formula, space group, theory, formation energy per atom [eV/atom]
Mg2RuGe2, C2/m, ML-r2SCAN, -0.27